{"formula": "AuCl2H8N2Th2", "sg": "Ima2", "xc": "ML-r²SCAN+rVV10", "cohesive energy (E_coh) [eV per atom]": 4.06}
{"formula": "Al8Fe9Pt3", "sg": "I4/mmm", "xc": "ML-r2SCAN", "reflectivity at 450 nm [%]": 48.3}
{"formula": "La7Mn3NbO5", "sg": "P-1", "xc": "ML-r2SCAN", "ε2^inter(1.5 eV)": 19.1}
{"formula": "LaOSbSr", "sg": "R3m", "xc": "ML-r²SCAN and r²SCAN+rVV10", "optical reflectivity at photon energies below Eg": 0.240}
{"formula": "BaZnOSe", "sg": "P3", "xc": "ML-r²SCAN+rVV10 and r²SCAN", "longitudinal piezoelectric d constant maximised over direction [pC/N]": 7.8}
{"formula": "InN (indium mononitride)", "sg": "F-43m", "case": "interstitial H (H_i), under the most favorable growth conditions for the defect", "xc": "ML-r²SCAN with HSE06 band edges", "remark": "further charges may be stable", "formation energy at the VBM for charge state +1 [eV]": -0.10}
{"formula": "ZnCoO2", "sg": "Pna21", "xc": "ML-r²SCAN+U", "average volume per atom [A^3/atom]": 11.9}
{"formula": "As3MnTi6", "sg": "P-6m2", "xc": "ML-r2SCAN", "average volume per atom [A^3/atom]": 15.9}
{"formula": "CaSm2Te4", "sg": "Pnma", "xc": "ML-HSE06", "remark": "4f levels left out", "predicted smallest direct band-gap energy Eg,dir [eV]": 1.24}
{"formula": "N4Ta3Ti2", "sg": "P-3m1", "xc": "ML-r2SCAN", "ε2^inter(0.5 eV)": 76}
{"formula": "Tl(0001) on Si2N2O(010) (sinoite structure)", "xc": "ML-r²SCAN+rVV10", "equilibrium interface separation deq [Å]": 2.19}
{"formula": "LaVO4 (lanthanum orthovanadate)", "sg": "P-1", "xc": "ML-r2SCAN", "bulk modulus −V(∂P/∂V) [GPa]": 98}